These calculated values have been blurred a little, so none is exact

1. polar orthorhombic HfO2 (Pca21, No. 29), hydrogen–tantalum complex (H_i–Ta_Hf): approximate DFT-HSE06 (remark: some electrons of Ta_Hf–H_i(-5) may be the host's own) (3-/5-) transition level above the valence band 5.06 eV